Estimated by a model fitted to DFT

estimated r2SCAN run on CaF2 (Fm-3m), interstitial Cr diffusion, fluorite-type, charge +2 finished: diffusion barrier = 1.89 eV
surrogate HSE06 run on SiC (P63mc), +3 state of the interstitial Ru atom, 4H finished: migration barrier = 2.77 eV
ML-estimated r2SCAN run on θ-Al2O3, Ta in interstitial configuration, q = +2 finished: migration energy = 1.54 eV
ML-estimated HSE06 run on WS2, interstitial Li atom with charge +1, bulk 2H finished: activation energy for migration = 0.53 eV
estimated HSE06 run on YOF (R-3m), Ta migration by the vacancy mechanism, rhombohedral, on Y's site, paired with a vacancy of Y, charge -1 finished: hopping barrier for long-range diffusion = 3.41 eV
surrogate r2SCAN run on SiO2 (P3221), selenium migration by the interstitial mechanism, α-quartz, charge 0 finished: hopping barrier for long-range diffusion = 0.71 eV
ML-estimated r2SCAN run on Y3Al5O12, diffusing Ru interstitials [+2], garnet finished: rate-limiting migration barrier = 1.44 eV
estimated r2SCAN run on SiGe (F-43m), interstitial I diffusion, ordered zinc-blende, charge +1 finished: migration barrier = 1.77 eV
ML-r2SCAN run on ZrSiO4 (I41/amd), vacancy-mediated C diffusion, zircon-type, on O's site, paired with a vacancy of O, charge -2 finished: migration barrier = 3.91 eV
estimated r2SCAN run on Ge (Fd-3m), interstitial Ta in the +1 charge state, diamond-cubic finished: migration enthalpy = 1.54 eV
ML-predicted HSE06 run on HfO2, +3 state of Fe_i, polar orthorhombic finished: migration barrier = 2.95 eV
ML-HSE06 run on SnO, interstitial C atoms with charge 0, tetragonal finished: hopping barrier for long-range diffusion = 1.47 eV